Estimated by a model fitted to DFT

surrogate r2SCAN+rVV10 predicts that LaYO₃(100) with a CaPtO₃(110) overlayer has a work of interfacial separation of 2.1 J/m².